Output of a DFT surrogate for real and hypothetical materials (not calculations):

Calculations on Cd5Se4O(11-20) (R3m) with ML-r²SCAN+rVV10 yield a surface energy of 0.46 J/m². Calculations on amorphous Si0.8Ca0.2O1.8 on monolayer WSe2 with ML-r²SCAN with hybrid band edges (remark: a learned potential made the glass; this method failed a lab check) yield an electron barrier of 2.15 eV. With ML-r2SCAN meta-GGA, we obtain for Ti3WN6(010) (Cmc2_1) (from the bulk band edges) an ionization potential of 6.31 eV. With ML-r²SCAN+rVV10, we obtain for Ba4Ti3Si(BO3)8 (R-3c) a mean electron effective mass of 7.0 electron masses. Calculations on 4H-SiC covered by amorphous Cd0.4Be0.6O with ML-r²SCAN with hybrid band edges (remark: a learned potential made the glass; this method failed a lab check) yield an electron barrier of -1.19 eV. With ML-r2SCAN meta-GGA, we obtain for amorphous SiO2/HfO2 with a mixed-oxide dipole layer (75% Sn, 25% Nb) (remark: a learned potential made the glass; this method failed a lab check; the HfO2 is largely crystalline) a threshold shift of -0.092 V. With ML-r²SCAN+rVV10, we obtain for YMg3Ni (P2_1/m) a shear modulus of 21.3 GPa. With ML-HSE06 hybrid DFT, we obtain for a sulfur interstitial in PbAc2Sc2S7 (Cmc2_1) (remark: further charges may be stable) a transition level above valence band (+1/0) of 0.34 eV.